# Machine-learning estimates for possibly hypothetical materials

crystal & space group & theory & remark & result \\
\hline
Cu3Au (111)/Sc2O3 (110) & - & ML-r2SCAN+rVV10 with HSE06 band edges & - & Schottky barrier height for electrons 2.53 eV \\
HfMg4Zr3Sc4N12 & P1 & ML-DD-RSH-CAM & - & predicted energy gap 1.93 eV \\
Ti(0001) on BeO(10−10) (wurtzite structure) & - & ML-r2SCAN+rVV10 with HSE06 band edges & - & Schottky barrier height for electrons 4.59 eV \\
C12H12CuN12 & C2/c & ML-r2SCAN+rVV10 & - & modulus of rigidity 6.6 GPa \\
Ta2IrPtZnGe & R3m & ML-r2SCAN meta-GGA & - & predicted energy gap 0.00 eV \\
Hf21.4Mg9.4La6.8O62.4 glass & - & ML-r2SCAN+rVV10 & a learned potential made the glass & elastic modulus 126 GPa \\
a-Si–Ti–O (32.67 at.% Si, 0.67 at.% Ti and 66.67 at.% O) & - & ML-HSE06 hybrid DFT & a learned potential made the glass & predicted Eg including tail states 5.95 eV \\
Pd5Ag2Si3 & P1 & ML-r2SCAN meta-GGA & - & bulk modulus 149 GPa \\
ScCrO2Cl2 & Pmm2 & ML-r2SCAN meta-GGA & - & modulus of rigidity 23.6 GPa \\
BaGe/c-BN (001) interface & - & ML-r2SCAN meta-GGA & - & interfacial energy 3.90 J m⁻² \\
amorphous Hf56Ta31Al13 oxide & - & ML-r2SCAN meta-GGA & a learned potential made the glass & εs 17.6 \\
TaPt3/c-BN (001) interface & - & ML-r2SCAN meta-GGA & - & interfacial energy 4.30 J m⁻² \\